Values estimated by a neural network for materials that may not exist (not simulated directly).

## LiSr4B3N6 [Imm2]
ML-r²SCAN results
energy of formation: -1.2 eV per atom

## rhombohedral Cs2K4Sn2Bi3Sb3 [R3m]
ML-r2SCAN+rVV10 results
energy of formation: -0.5 eV per atom